Predictions of a model fitted to DFT for real and hypothetical materials (not calculations).

Within ML-r2SCAN meta-GGA, a neutral Sb vacancy in EuBSb [Cmcm] (Sb-rich) is found to have a defect formation energy of 2.00 eV.
Ge30H38S12 [P-1] was studied in ML-r2SCAN+rVV10, where its predicted E_gap equals 1.58 eV.